Machine-learning estimates, not calculations

Compound & Functional & Remark & Result \\
\hline
tetragonal molybdenum dioxide (001) on cubic barium zirconate (100) & surrogate r2SCAN+rVV10 & this method failed a lab check: work of separation & work per unit area to separate the interface into two free surfaces 1.69 J/m2 \\
monoclinic Pt$_3$Si(110) on monoclinic lutetium niobate (110) & surrogate r2SCAN+rVV10 & this method failed a lab check: work of separation & work per unit area to separate the interface into two free surfaces 1.38 J/m2 \\
orthorhombic Ca$_3$GeO(121) on monoclinic hafnium triselenide (001) & surrogate r2SCAN+rVV10 & - & work per unit area to separate the interface into two free surfaces 1.41 J/m2 \\
Pm-3m MgPd(110) on P63/mmc RhTe(10-10) & surrogate r2SCAN+rVV10 & - & work per unit area to separate the interface into two free surfaces 1.45 J/m2 \\
tetragonal Ti$_5$Si$_4$(001) on cubic ScPd$_3$(111) & surrogate r2SCAN+rVV10 & - & work per unit area to separate the interface into two free surfaces 3.31 J/m2 \\
yttrium orthoaluminate (010) (orthorhombic perovskite structure)/thallium(0001) interface & surrogate r2SCAN+rVV10 & this method failed a lab check: a work of adhesion's change between two substrates & reversible work per unit area to separate the interface into two free surfaces 1.11 J/m2 \\
hexagonal zirconium diboride (11-20) on monoclinic tantalum diarsenide (20-1) & surrogate r2SCAN+rVV10 & - & work per unit area to separate the interface into two free surfaces 2.41 J/m2 \\
rhombohedral bismuth(01-12) on cubic lanthanum nitride (100) & surrogate r2SCAN+rVV10 & this method failed a lab check: work of separation & work per unit area to separate the interface into two free surfaces 0.87 J/m2 \\